{"formula": "BaGe7Se8(11-20) surface", "sg": "R3m", "xc": "an ML model of the study of adsorption in HSE06+D4 (starting from r2SCAN+rVV10's structures)", "energy of adsorption of sulfur from D4-corrected HSE06 [eV]": 0.0}
{"formula": "PrZrAuCl8", "sg": "P-1", "xc": "ML-r2SCAN+rVV10", "modulus of elasticity in shear [GPa]": 7}
{"formula": "Li2Sn2Te3", "sg": "R-3m", "xc": "ML-r2SCAN+rVV10", "remark": "without LO-TO splitting", "highest Γ-point phonon frequency [cm^-1]": 313}
{"formula": "HfPt3/6H-SiC (0001) Schottky contact", "xc": "ML-r²SCAN", "interface energy per unit area [J/m²]": 1.4}
{"formula": "rhombohedral RbDyO2 (10-14) covered by trigonal platinum ditelluride (0001)", "xc": "ML-r2SCAN+rVV10 with HSE06 band edges", "remark": "this method failed a lab check; 4f levels left out", "E_c − E_F at the interface [eV]": 3.8}
{"formula": "Ba6Y2Ni3SnPd36", "sg": "P4/mmm", "xc": "ML-r²SCAN", "plasma frequency [eV]": 2.5}
{"formula": "TaMoN/α-Ga2O3 (0001) Schottky contact", "xc": "ML-r²SCAN", "interface energy per unit area [J/m²]": -2.1}
{"formula": "amorphous Y51Si35Al14 oxynitride with 12% N", "xc": "ML-r²SCAN", "remark": "a learned potential made the glass", "ΔE_f [eV per atom]": -3.2}
{"formula": "Rb3Ta2AsS11", "sg": "Cc", "case": "arsenic vacancy defect", "xc": "ML-HSE06", "remark": "further charges may be stable", "trap level E_t − E_v (0/-) [eV]": 1.1}
{"formula": "amorphous In47Si34Zn19 oxide", "xc": "ML-r²SCAN", "remark": "a learned potential made the glass", "total dielectric constant (electronic + ionic)": 11}
{"formula": "Co2As2Si2O", "sg": "C2/m", "xc": "ML-r²SCAN", "plasma frequency [eV]": 2.8}
{"formula": "LiZnBO3", "sg": "P21/c", "xc": "ML-PBE0", "static k value": 7}
{"formula": "cubic K2Pt (110)/cubic magnesium selenide (100) interface", "xc": "ML-r2SCAN+rVV10 with HSE06 band edges", "barrier height for holes going from the film to the substrate [eV]": 0.4}
{"formula": "Ra2SrCa2Mg4O9(012) surface", "sg": "P222", "xc": "an ML model of the study of adsorption in HSE06 (starting from r2SCAN's structures)", "adsorption energy E_ads of CO calculated with the HSE06 hybrid functional [eV]": -0.8}
{"formula": "alpha-PdSn2", "xc": "ML-PBEsol + SOC", "bulk resistivity at room temperature [μΩ cm]": 20}
{"formula": "CaScCu10", "sg": "Pmmm", "xc": "ML-r²SCAN", "bulk modulus B [GPa]": 116}